K$_2$BaNi$_2$TeO$_9$ [P6$_3$/mmc] / ML-r2SCAN+U / electron effective mass m*: 4.4 m₀
Sr$_2$In$_3$O$_6$F [P$\bar{1}$] / ML-DFT-r2SCAN / electron effective mass m*: 0.33 m₀
Ga$_2$GeSi$_2$Te$_3$ [P$\bar{3}$m1] / ML-DFT-r2SCAN / electron effective mass m*: 0.31 m₀
Rb2LiYCl6 [P21/c] / ML-r2SCAN+rVV10 / electron effective mass m*: 4.6 m₀
LaScTe$_2$S [Cmc2$_1$] / ML-r2SCAN+rVV10 / electron effective mass m*: 0.58 m₀
K$_6$TeBr$_4$ [Cmcm] / ML-r2SCAN+rVV10 / electron effective mass m*: 0.38 m₀
NiSeO3 [Pnma] / ML-r2SCAN+U / electron effective mass m*: 3.9 m₀
CdAl$_2$O$_4$ [R$\bar{3}$m] / ML-HSE06 with spin-orbit coupling where it matters, over all directions / electron effective mass m*: 0.39 m₀
Bi4Ta3IO16 [P1] / ML-r2SCAN+rVV10 / electron effective mass m*: 1.23 m₀
TcTe7S4O27Cl [P1] / ML-r2SCAN+rVV10 / electron effective mass m*: 17.4 m₀
C$_7$H$_5$Cl$_2$NO [Cc] / ML-r2SCAN+rVV10 / electron effective mass m*: 5.4 m₀
Fr$_2$Rb$_4$Zn$_3$Ni$_2$S$_8$ [P2$_1$2$_1$2] / ML-r2SCAN+rVV10 / electron effective mass m*: 5.3 m₀
Li4Ca3Hf2N6 [C2/m] / ML-DFT-r2SCAN / electron effective mass m*: 0.69 m₀
Na$_2$LiMnO$_4$ [P2$_1$/c] / ML-r2SCAN+U / electron effective mass m*: 8.3 m₀
Mg$_2$Zn$_8$Ge$_2$TeSe$_{11}$ [P$\bar{1}$] / ML-DFT-r2SCAN / electron effective mass m*: 0.35 m₀
Sr$_3$Te$_2$S [P$\bar{3}$m1] / ML-r2SCAN+rVV10 / electron effective mass m*: 0.39 m₀
C3H5O9 [P-1] / ML-r2SCAN+rVV10 / electron effective mass m*: 8.9 m₀
W7MoSi16O48 [C2] / ML-r2SCAN+U / electron effective mass m*: 20.4 m₀
KTiTe2S [P-1] / ML-r2SCAN+rVV10 / electron effective mass m*: 1.19 m₀
RbNb$_3$VCl$_{11}$ [Pnma] / ML-r2SCAN+U+rVV10 / electron effective mass m*: 19.6 m₀
NaKSiSeO$_2$ [C2/m] / ML-r2SCAN+rVV10 / electron effective mass m*: 0.40 m₀
C$_{24}$H$_{26}$N$_4$S$_2$ [P$\bar{1}$] / ML-r2SCAN+rVV10 / electron effective mass m*: 4.8 m₀
Tl$_8$Ge$_4$Se$_9$S$_3$O$_{48}$ [P1] / ML-DFT-r2SCAN / electron effective mass m*: 0.98 m₀
CaZn$_5$Se$_2$O$_4$ [P$\bar{1}$] / ML-DFT-r2SCAN / electron effective mass m*: 0.227 m₀